Estimates, from a fitted model

Ca$_{8}$Zn$_{3}$B$_{3}$S$_{9}$F$_{13}$ shows an ML-estimated volume per atom of around 17.1 Å³.
CsFeP$_{2}$H$_{3}$TeO$_{10}$ shows an ML-estimated volume per atom of around 13.2 Å³.
Cd$_{3}$La$_{2}$(SCl$_{4}$)$_{2}$ shows an ML-estimated volume per atom of around 27 Å³.
Na$_{3}$SbHgSe$_{4}$ shows an ML-estimated volume per atom of around 27 Å³.
Ce$_{2}$Ru$_{7}$Br$_{2}$O$_{17}$ shows an ML-estimated volume per atom of around 12.9 Å³.
EuTiTe$_{3}$Cl shows an ML-estimated volume per atom of around 30 Å³.
Er$_{2}$Sn$_{3}$Mn (space group P6$_{3}$/mmc, hexagonal) shows an ML-estimated volume per atom of around 24 Å³.
Ba$_{9}$TiP$_{2}$N$_{10}$O shows an ML-estimated volume per atom of around 19.9 Å³.
LiLa$_{3}$In$_{10}$SnS$_{22}$ shows an ML-estimated volume per atom of around 23 Å³.
I9K3Pr2 shows an ML-estimated volume per atom of around 42 Å³.